1. rhombohedral InSe(0001)/ZnSe(100), lattice match 2: ML-r²SCAN+rVV10 d_min (film–substrate) 2.85 Å